Estimated by a model fitted to DFT

| formula | theory | remark | interfacial work of separation [J/m2] |
|---|---|---|---|
| P4/nmm Ba2OTe(001) on I-42d SiO2(001) | ML-r²SCAN+rVV10 | - | 1.67 |
| LiZn (110)/Cu (111) interface | ML-r²SCAN+rVV10 | - | 2.71 |
| Fm-3m YSb(100) on Fm-3m HfN(100) | ML-r²SCAN+rVV10 | - | 1.32 |
| CoPt (001)/AgTaF6 (001) interface | ML-r²SCAN+rVV10 | this method failed a lab check: work of separation | 1.04 |
| Fm-3m Pd(100) on P6/mmm ZrB2(10-11) | ML-r²SCAN+rVV10 | - | 4.15 |
| Ti5Se4 (100)/IrF3 (01-12) interface | ML-r²SCAN+rVV10 | this method failed a lab check: work of separation | 1.55 |
| hexagonal CdSe (10-10)/ZnWO4 (110) interface | ML-r²SCAN+rVV10 | - | 0.65 |
| LiPd (10-11)/CdCN2 (11-20) interface | ML-r²SCAN+rVV10 | this method failed a lab check: work of separation | 1.67 |
| Pnma Cr3C2(001) on Cmcm BaZnOS(010) | ML-r²SCAN+rVV10 | this method failed a lab check: work of separation | 1.35 |
| MoGe2 (100)/LuPd (100) interface | ML-r²SCAN+rVV10 | - | 3.55 |
| Pm-3m TmAu(110) on Pa-3 PdAs2(110) | ML-r²SCAN+rVV10 | - | 2.47 |
| ZrS3 (001)/KNdS2 (10-14) interface | ML-r²SCAN+rVV10 | - | 0.34 |
| Fm-3m ThN(111) on Fm-3m Co2MnSi(111) | ML-r²SCAN+rVV10 | - | 4.1 |
| A15 W (110)/ZrRh3 (110) interface | ML-r²SCAN+rVV10 | - | 5.63 |
| RbBr (100)/ZnO2H2 (101) interface | ML-r²SCAN+rVV10 | - | 0.34 |
| P213 RhSi(110) on P63/mmc Ti(10-10) | ML-r²SCAN+rVV10 | - | 4.3 |
| CdTe (110)/RbAu (110) interface | ML-r²SCAN+rVV10 | - | 0.55 |
| Cu6Sn5 (100)/Bi2Ru2O7 (110) interface | ML-r²SCAN+rVV10 | - | 1.73 |
| P63mc AlN(0001)A on P-3m1 MgO2H2(0001) | ML-r²SCAN+rVV10 | - | 0.66 |
| Fm-3m Pt(111) on I4/mcm Ta2Ni(101) | ML-r²SCAN+rVV10 | - | 5.91 |
| Au (111) bonded to TaN-terminated ε-Fe2N-type Ta2N (10−11) | ML-r²SCAN+rVV10 | this method has passed no lab check, and failed one on pairs that react | 2.54 |
| P6/mmm TaB2(0001) on P6/mmm YGa2(10-11) | ML-r²SCAN+rVV10 | - | 3.73 |
| Sr (10-11)/Mo5Si3 (110) interface | ML-r²SCAN+rVV10 | - | 2.15 |
| YCo5 (10-10)/K3Bi (10-11) interface | ML-r²SCAN+rVV10 | this method failed a lab check: work of separation | 1.27 |
| LaRh (001)/LaPt2 (100) interface | ML-r²SCAN+rVV10 | - | 2.52 |
| SrZn2P2 (0001)/Pd3P2S8 (0001) interface | ML-r²SCAN+rVV10 | - | 0.16 |
| Pmmn Ag3Sn(001) on Pm-3n V3Si(100) | ML-r²SCAN+rVV10 | - | 2.66 |
| V2AlC (0001)/monoclinic MoO2 (100) interface | ML-r²SCAN+rVV10 | - | 3.75 |
| NbTe2 (20-1)/ScAlN2 (100) [wurtzite (11-20)] interface | ML-r²SCAN+rVV10 | this method failed a lab check: work of separation | 0.75 |
| Cu2SnTe3 (101)/Ge4As2Te7 (0001) interface | ML-r²SCAN+rVV10 | this method failed a lab check: work of separation | 0.46 |
| P4/mmm TaRu(111) on Fd-3m TiW(110) [bcc (110)] | ML-r²SCAN+rVV10 | - | 4.9 |
| Cmcm CaAg(010) on Pm-3m YZn(110) | ML-r²SCAN+rVV10 | - | 1.47 |